- Al(111)/Ge2Sb2Te5(0001) junction: ML-r2SCAN+rVV10 (remark: this method failed a lab check) interface separation energy 0.53 J/m^2
- TbAs(100)/LuS(100) junction: ML-r2SCAN+rVV10 (remark: this method failed a lab check) interface separation energy 1.19 J/m^2
- Ia-3 La2O3(110) on Fm-3m PbPo(100): ML-r2SCAN+rVV10 (remark: this method failed a lab check) interface separation energy 0.55 J/m^2
- Li(100)/TiO2(110) (P4_2/mnm) junction, lattice match 2: ML-r2SCAN+rVV10 (remark: this method failed a lab check) interface separation energy 2.24 J/m^2
- Ag(111)/KErTe2(10-14) junction: ML-r2SCAN+rVV10 (remark: this method failed a lab check) interface separation energy 0.81 J/m^2
- BaSiN2(010)/orthorhombic CsPbBr3(010) junction: ML-r2SCAN+rVV10 (remark: this method failed a lab check) interface separation energy 0.65 J/m^2
- Fe(111)/NbAu2(10-10) junction: ML-r2SCAN+rVV10 (remark: this method failed a lab check) interface separation energy 4.57 J/m^2
- TaAs(001)/CaSe(100) junction: ML-r2SCAN+rVV10 (remark: this method failed a lab check) interface separation energy 1.37 J/m^2
- PbS(111)/Ti5Se4(110) junction: ML-r2SCAN+rVV10 (remark: this method failed a lab check) interface separation energy 0.55 J/m^2
- IrGe4(10-10)/Ag2MgSiS4(010) (Pc) junction: ML-r2SCAN+rVV10 (remark: this method failed a lab check) interface separation energy 0.92 J/m^2
- Fm-3m LuS(100) on Fm-3m Al(100): ML-r2SCAN+rVV10 (remark: this method failed a lab check) interface separation energy 1.44 J/m^2
- P63/mmc ScTe(10-11) on C2/m NbAs2(10-1), fit 2: ML-r2SCAN+rVV10 (remark: this method failed a lab check) interface separation energy 1.74 J/m^2
- Pnnm PtGe2(110) on P63/mmc InGaO3(11-20): ML-r2SCAN+rVV10 (remark: this method failed a lab check) interface separation energy 1.33 J/m^2
- Ni3P(110)/Rh2S3(100) junction: ML-r2SCAN+rVV10 (remark: this method failed a lab check) interface separation energy 1.83 J/m^2
- Fm-3m Au(111) on R-3m RbSmSe2(10-11): ML-r2SCAN+rVV10 (remark: this method failed a lab check) interface separation energy 0.66 J/m^2
- As(0001)/Ga4GeO8(20-1) junction: ML-r2SCAN+rVV10 (remark: this method failed a lab check) interface separation energy 0.25 J/m^2
- Tc(10-11)/Sr3BiN(100) junction: ML-r2SCAN+rVV10 (remark: this method failed a lab check) interface separation energy 2.03 J/m^2
- CdBr2(0001) [4H polytype]/t-HfO2(101) junction: ML-r2SCAN+rVV10 (remark: this method failed a lab check) interface separation energy 0.29 J/m^2
- TaP(001)/NbP(001) junction: ML-r2SCAN+rVV10 (remark: this method failed a lab check) interface separation energy 5.22 J/m^2
- As2Te3(201)/AgCl(100) junction: ML-r2SCAN+rVV10 (remark: this method failed a lab check) interface separation energy 0.38 J/m^2
- MgSiAs2(101)/Ca2AsI(10-14) junction: ML-r2SCAN+rVV10 (remark: this method failed a lab check) interface separation energy 0.77 J/m^2
- Fm-3m LaMg3(111) on R-3m CaCN2(11-20): ML-r2SCAN+rVV10 (remark: this method failed a lab check) interface separation energy 0.88 J/m^2
- hexagonal Si3N4(10-10)/Mg3P2(110) junction: ML-r2SCAN+rVV10 (remark: this method failed a lab check) interface separation energy 2.13 J/m^2
- PtSn2(110)/ScN(100) junction: ML-r2SCAN+rVV10 (remark: this method failed a lab check) interface separation energy 0.85 J/m^2